Approximate values: calculated results with some random noise added.

For the electron barrier height for a Ni contact to β-Ga2O3(100) (remark: this method failed its lab check), the approximate r²SCAN with HSE06 band edges value is about 0.79 eV.
Checked the approximate r²SCAN with hybrid band edges, after melting in r²SCAN conduction band offset (HfO2 relative to SiGe) for an amorphous HfO2/SiGe gate stack (remark: this method failed its lab check) and got about 2.01 eV.
For an Y5Sn3 contact to GaP(100) (remark: this method failed its lab check), the approximate r²SCAN with HSE06 band edges electron barrier height is 1.2 eV.
Property: electron barrier height; system: monolayer GaS on ZrSiSe (remark: this method failed a lab check: a barrier's change between two contacts, against spectra); approximate r²SCAN+rVV10 with HSE06 band edges value: 1.46 eV.
System: a trigonal Ta2C(01-11)/rock-salt MgO(100) stack (remark: this method failed a lab check: a barrier's change between two metals on one substrate); functional: approximate r²SCAN+rVV10 with HSE06 band edges; electron barrier height: about 3.1 eV.
The predicted conduction band offset (Nd1O1.09N0.27 relative to GaN) for an amorphous NdN0.27O1.09/GaN gate stack (remark: a learned potential made the glass; this method failed a lab check: barrier for electrons; 4f levels left out), using approximate r²SCAN with hybrid band edges, is 1.22 eV.
Approximate r²SCAN with HSE06 band edges | a TaRu contact to ZnS(001) (remark: this method failed its lab check) | electron barrier height | about 0.8 eV
Note that the approximate r²SCAN+rVV10 with HSE06 band edges electron barrier height for a tetragonal Ni3P(100)/tetragonal GeO2(100) stack (remark: this method failed a lab check: a barrier's change between two metals on one substrate) is about -0.1 eV.
Question: For a Ga contact to InGaAs2(001) (remark: this method failed a lab check: a barrier's change between two contacts on one III–V crystal; this method failed a lab check: a barrier's change between two nitrides or other such compounds on Si or Ge), what is the electron barrier height in approximate r²SCAN with HSE06 band edges? Answer: about 0.1 eV.
Evaluating the electron barrier height for a NbSn2 contact to 4H-SiC(0001) (remark: this method failed its lab check) with approximate r²SCAN with HSE06 band edges gives 0.34 eV.
